Estimates from a network trained on simulations for real and hypothetical materials

an ML model of a learned potential run on amorphous Cd53Y47 oxynitride with 13% N finished: specific mass = 4.71 g/cc
an ML model of a learned potential run on amorphous Ga₆Si₃Se₉₁ finished: specific mass = 4.05 g/cc
an ML model of a learned potential run on amorphous S12Si5Se83 finished: specific mass = 3.70 g/cc
an ML model of a learned potential run on amorphous Si45Al44Ti11 oxide finished: specific mass = 2.54 g/cc
an ML model of a learned potential run on amorphous Si₀.₅₇Ta₀.₃₂La₀.₁₁O₁.₁₄₂N₀.₆₄₂ finished: specific mass = 4.99 g/cc
an ML model of a learned potential run on amorphous Si₀.₆₃Y₀.₂₆Al₀.₁₁O₁.₅₈₁N₀.₁₅₆ finished: specific mass = 3.18 g/cc
an ML model of a learned potential run on amorphous 79.5SiO₂·14.5Al₂O₃·6La₂O₃ finished: specific mass = 2.74 g/cc
an ML model of a learned potential run on amorphous 57.9GeO₂·36.8SrO·5.3Al₂O₃ finished: specific mass = 3.89 g/cc